Estimated by a model fitted to DFT

| formula | method | remark | ideal work of separation (W_sep) [J/m2] |
|---|---|---|---|
| Be(0001)/B-terminated Mo2B(001) (CuAl2 structure) interface | ML-estimated r2SCAN+rVV10 | this method has passed no lab check, and failed one on pairs that react | 3.74 |